Compound	Functional	Remark	Static dielectric constant ε_0
amorphous Si33H44Fe23 at 1.890 g/cm³	ML-r²SCAN	a learned potential made the glass	11.3
amorphous zinc germanium tungsten yttrium oxide (Ge/(Zn+Ge+W+Y) = 0.28, W/(Zn+Ge+W+Y) = 0.15, Y/(Zn+Ge+W+Y) = 0.04)	ML-r²SCAN	a learned potential made the glass	11.7
amorphous Ge13As10S77	ML-r²SCAN	a learned potential made the glass	5.84
a-SiBaAlBON (30 at.% Si, 2.5 at.% Ba, 2.2 at.% Al, 1.4 at.% B, 55.5 at.% O and 8.3 at.% N)	ML-r²SCAN	a learned potential made the glass	5.36
Al7C3 amorphous alloy (mass density 2.380 g cm⁻³)	ML-r²SCAN	a learned potential made the glass	15.7
amorphous Si48P37La15 oxide	ML-r²SCAN	a learned potential made the glass	6.15
amorphous Al71Si15Sr14 oxide	ML-r²SCAN	a learned potential made the glass	8.2
a-Te-Ge-Sb (38 at.% Ge and 11 at.% Sb, balance Te)	ML-r²SCAN	a learned potential made the glass	36.8